Learned estimates of DFT results for materials that may not exist (not simulated directly).

1. WIr3–4H-SiC(0001) interface: ML-r2SCAN with HSE06 band edges (remark: this method failed a lab check) electron barrier 2.01 eV
2. NbIr on diamond(110): ML-r2SCAN with HSE06 band edges (remark: this method failed a lab check) electron barrier 4.31 eV
3. VCo2Ga–AlSb(001) interface: ML-r2SCAN with HSE06 band edges (remark: this method failed a lab check) electron barrier 0.96 eV
4. VRh3–Cd2SeTe(001) interface: ML-r2SCAN with HSE06 band edges (remark: this method failed a lab check) electron barrier 0.19 eV